Machine-learning estimates for known or invented materials.

DyNiSn intermetallic (Pnma), Sn–Ni exchange defect, charge: 0; ML-r2SCAN meta-GGA; antisite pair formation energy (nearby sites): 2.0 eV
SrPt₃Al₂ intermetallic (P6/mmm), Al–Pt exchange defect, charge: 0; ML-r2SCAN meta-GGA; antisite pair formation energy (nearby sites): 2.3 eV
DySbTe (P4/nmm), Sb and Te on each other's sites, charge: 0; ML-r2SCAN+rVV10; antisite pair formation energy (nearby sites): 1.5 eV
TiTa₂Ru intermetallic (R-3m), Ti–Ta exchange defect, charge: 0; ML-r2SCAN meta-GGA; antisite pair formation energy (nearby sites): -0.1 eV